{"compound": "glassy 69.2SnO2–8.1Ga2O3–10.8SiO2–11.9HfO2 (mol%)", "method": "ML-r2SCAN with HSE06's shift", "remark": "a learned potential made the glass; this method failed a lab check", "predicted Tauc gap [eV]": 2.86}
{"compound": "glassy 69.3SiO2–17.6Al2O3–13.1P2O5 (mol%)", "method": "ML-r2SCAN with HSE06's shift", "remark": "a learned potential made the glass; this method failed a lab check", "predicted Tauc gap [eV]": 7.15}
{"compound": "glassy Si0.75Zr0.15Lu0.1O0.279N1.114", "method": "ML-r2SCAN with HSE06's shift", "remark": "a learned potential made the glass; this method failed a lab check", "predicted Tauc gap [eV]": 3.56}
{"compound": "amorphous Zr88P12 oxide", "method": "ML-r2SCAN with HSE06's shift", "remark": "a learned potential made the glass; this method failed a lab check", "predicted Tauc gap [eV]": 5.14}